A fitted model's guesses for materials that may not exist (not first-principles results):

| Compound | Space group | Method | Remark | Result |
|---|---|---|---|---|
| interface between crystalline WZrN₂ and silica | - | ML-r2SCAN meta-GGA | a learned potential made the glass | unrelaxed work of separation 0.83 J/m² |
| Cd₀.₆₂₅Zn₀.₃₇₅Se/MgSe₀.₃₁₂₅S₀.₆₈₇₅, (001) orientation, at the in-plane lattice constant of InP | - | ML-HSE06 + SOC | this method failed a lab check | electron barrier from the first layer into the second 1.18 eV |
| (001) orthorhombic GaCo₃ surface | Immm | ML-r2SCAN meta-GGA | - | adsorption energy of H2O by r2SCAN -0.38 eV |
| HfZn₂ on InAlP₂(001) | - | ML-r2SCAN meta-GGA | - | interface energy 0.06 J/m² |
| (111̄) monoclinic TaY₃N₄ surface | C2/c | ML-r2SCAN meta-GGA | - | adsorption energy of S by r2SCAN -2.40 eV |
| Si₀.₄₄Sr₀.₃Mg₀.₂₆O₀.₉₉₄N₀.₂₉₇ glass | - | ML-r2SCAN meta-GGA | a learned potential made the glass | predicted gap with tail states 3.07 eV |
| Ge₂₄Te₁₁S₆₅ glass (at.%) | - | ML-r2SCAN+rVV10 | a learned potential made the glass | density 2.98 g/cm³ |
| orthorhombic PdP₂O₆ | Pmna | ML-r2SCAN meta-GGA | - | static dielectric constant 4.69 |